README: all listed values are machine-learned estimates of what the stated method would give and should not be cited as calculations or measurements. Some random noise has been added.

For the Zr(0001)/Sc2O3(110) (bixbyite type) interface after the addition of S at 12.5 atoms per nm² (remark: this method failed a lab check: a work of adhesion's change between two substrates), the ML-estimated r2SCAN+rVV10 work of adhesion (energy per area to part the interface into relaxed surfaces, leaving the impurity where the energy is lower) is 0.52 J/m2.
Next is an overlayer of V(110) on LaInO3(100) (orthorhombic perovskite type) with 0.25 ML of H at the buried interface (remark: not checked against measurements), where ML-estimated DFT (r2SCAN) puts the relaxed separation work (lower of the values for leaving the impurity on the film or on the substrate) at about 2.73 J/m2.
Density functional theory with ML-estimated r2SCAN+rVV10 puts the work of separation (relaxed separated slabs minus the joined interface, per unit area, with the impurity on its preferred side) for the Ru(0001)/LiF(001) (rock salt type) interface with Cl impurities at 1.3e15 cm⁻² (remark: this method failed a lab check: a work of adhesion's change between two substrates) at 0.3 J/m2.
Going by ML-estimated r2SCAN+rVV10, the relaxed work of separation (cost per unit area of detaching the film, with the impurity on the more favourable face) for Sc(0001) deposited over Cl impurities at 5.7e14 cm⁻² on VB(111) (CrB type) (remark: this method has passed no lab check, and failed one on pairs that react) should be 2.31 J/m2.
With exchange and correlation described by ML-estimated r2SCAN+rVV10, the relaxed separation work for Au(111) deposited over 0.89 ML of P on VB(101) (CrB type) (remark: this method has passed no lab check, and failed one on pairs that react) is 0.9 J/m2.
Based on ML-estimated DFT (r2SCAN), the film-substrate work of separation (including relaxation, with the impurity remaining on the surface where it is more stable) for B-terminated TaB2(0001) (aluminium diboride type) covered first with C at a dose of 1.2e15 cm^-2 and then with Pb(111) (remark: not checked against measurements) is estimated at 0.02 J/m2.
If ML-estimated r2SCAN+rVV10 is used for Hf(0001) on ZrO2(210) (polar orthorhombic hafnia structure) with 1.4e15 atoms/cm² of P where the two meet (remark: this method failed a lab check: a work of adhesion's change between two substrates), the resulting relaxed separation energy per unit area is 0.54 J/m2.
Question: For a film of Cd(0001) on LiTaO3(11-20) (lithium niobate type) with 4.9 atoms of H per square nanometre at the interface (remark: not checked against measurements), what is the impurity-modified work of separation in ML-estimated DFT (r2SCAN)? Answer: about 0.16 J/m2.
When In(101) on La2SiO5(-101) (X1 oxyorthosilicate type) with F at a coverage of 1.36 ML trapped beneath the film (remark: not checked against measurements) is treated with ML-estimated DFT (r2SCAN), the interfacial work of separation is 0.9 J/m2.
Density functional theory with ML-estimated r2SCAN+rVV10 puts the relaxed separation work for the Au(111)-on-Mo-terminated Mo3Si(001) (A15 type) interface carrying O at an areal density of 11.2 nm^-2 (remark: this method has passed no lab check, and failed one on pairs that react) at 0.7 J/m2.
For the film-substrate work of separation (including relaxation, with the impurity remaining on the surface where it is more stable) for Cr(110) deposited over C impurities at 6.8e14 cm⁻² on ZrN(110) (rock salt type) (remark: not checked against measurements), the ML-estimated DFT (r2SCAN) value is 3.7 J/m2.
Property: separation energy per unit area (after relaxation, impurity kept on the side that minimizes the energy); system: a film of Os(0001) on PdCoO2(01-12) (delafossite type) with 5.8 Mn atoms per square nanometre at the interface (remark: not checked against measurements); ML-estimated DFT (r2SCAN) value: 2.13 J/m2.
Using ML-estimated DFT (r2SCAN), we find that the relaxed separation work for Ga(010) in contact with NiSi2(110) (fluorite type) across an interface containing S at a dose of 8.8e14 cm^-2 (remark: not checked against measurements) is about 0.5 J/m2.
Note on TiN(001) on SiC(110) (zinc blende structure) with 0.21 ML of F between them (remark: this method failed its lab check): relaxed separation work with ML-estimated r2SCAN+rVV10 is 2.0 J/m2.
ML-estimated r2SCAN+rVV10 | the Nb(110)/Ti-terminated Ti2AlN(0001) (211 MAX type) junction incorporating C at 0.20 monolayer coverage (remark: this method has passed no lab check, and failed one on pairs that react) | relaxed film-substrate work of separation | about 4.97 J/m2
The ML-estimated r2SCAN+rVV10 separation energy per unit area (after relaxation, impurity kept on the side that minimizes the energy) for the Bi(0001)/VC(001) (rock salt type) boundary decorated with 7.8e14 S atoms per square centimetre (remark: this method has passed no lab check, and failed one on pairs that react) is 0.3 J/m2.
